Surrogate-model predictions for real and hypothetical materials.

Ho₂S₃ (No. 148) was studied in ML-PBEsol+U (remark: without LO-TO splitting), where its highest zone-center phonon equals 322 cm-1.
a (110)-oriented InZr₄N₃ surface (No. 221) was studied in an ML model of the study of adsorption in HSE06+D4 (starting from r2SCAN's structures), where its adsorption energy of H2O by HSE06+D4 equals -1.10 eV.